Machine-learning estimates, not calculations

Calculations on an indium-on-carbon substitution adjacent to manganese at an interstitial site in 4H-silicon carbide with ML-estimated HSE06 yield a binding energy E_b for Fermi level at the valence band maximum (energy released on pairing) of -0.02 eV.

With surrogate HSE06, we obtain for a fluorine-on-oxygen substitution adjacent to a tin-on-silicon substitution in zircon (ZrSiO4) a binding energy E_b for F_O[1−] + Sn_Si[2−] ⇌ (F_O-Sn_Si)[3−] (energy released on pairing) of 1.06 eV.

With estimated HSE06, we obtain for Al on Ga's site next to interstitial Mn in zinc-blende GaAs in F-43m a binding energy E_b for Al_Ga[0] + Mn_i[2+] ⇌ (Al_Ga-Mn_i)[2+] (energy released on pairing) of 0.07 eV.

With ML-estimated HSE06, we obtain for a germanium-on-boron substitution adjacent to a missing boron atom in boron nitride (BN) in F-43m a binding energy E_b for Fermi level at the conduction band minimum (energy released on pairing) of 2.32 eV.